# ML estimates for known or invented materials

When SiO₂ (100) (I4̄2d) deposited on cubic InSb (110) is calculated with ML-r2SCAN+rVV10 with HSE06 band edges, the VBO (film − the substrate) is -4.42 eV.
When the Nb₂CS₂–1L-phosphorene interface is calculated with ML-r2SCAN+rVV10, the work per unit area to rigidly separate the interface is 0.33 J m-2.